Machine-learning estimates, not calculations

ML-estimated r2SCAN+rVV10 predicts that Pm-3m ZrRu(111) on Pm-3m LaCd(110) has an interface separation energy of 3.3 J m-2.